Properties predicted by machine learning for real and hypothetical materials

[ML-r2SCAN+U and HSE06] cubic ZrNi6O8 in Fm-3m, cubic: static ε_r = 11.8
[ML-r2SCAN+U and HSE06] trigonal MnMgTeO6 in P-31c, trigonal: static ε_r = 11.1
[ML-PBEsol+U] cubic Cr2CdO4 in Fd-3m, cubic: static ε_r = 10.8
[ML-DFT-r2SCAN] Pr2O2Se in P-3m1: static ε_r = 13.9
[ML-r2SCAN and HSE06] tetragonal MnFr3H5 in I4/mcm, tetragonal: static ε_r = 9.7
[ML-r2SCAN and r2SCAN+rVV10] Ba13Be35Sb31P in P-1: static ε_r = 17.4
[ML-r2SCANh] monoclinic TiCs2Cl4F2 in C2/m, monoclinic: static ε_r = 6.8
[ML-r2SCAN+rVV10] olivine-type HoNaGeO4: static ε_r = 8.5
[ML-r2SCAN and r2SCAN+rVV10] orthorhombic Ba15Ge6Te2S4 in Immm, orthorhombic: static ε_r = 19.3
[ML-DFT-r2SCAN] rhombohedral Ga5Sc3O12 in R-3, rhombohedral: static ε_r = 17.3
[ML-r2SCAN+U, with HSE06's ε∞] triclinic Mn2CoO4 in P1, triclinic: static ε_r = 13.2
[ML-DFT-r2SCAN] Cd8Ga4Fe4AsP7S8 in P63mc: static ε_r = 12.5